Estimated by a model fitted to DFT

AlNbO$_4$(20$\bar{1}$) [C2/m]/Bi$_2$O$_2$S(021) [Pnnm]; ML-estimated r2SCAN+rVV10; work of separation: 1.1 J/m²